Machine-learning estimates (not calculations):

| Compound | Functional | Remark | Estimated Tauc gap [eV] |
|---|---|---|---|
| glassy 50Al2O3-41.3MgO-8.7Nb2O5 (mol%) | ML-r2SCAN with HSE06's shift | a learned potential made the glass; this method failed a lab check | 4.66 |